{"compound": "P63/mmc MoTe2(0001) contacted by Pm-3m FeNi3(111)", "method": "ML-r2SCAN+rVV10 with HSE06 band edges", "remark": "this method failed a lab check", "ΦBn [eV]": 0.4}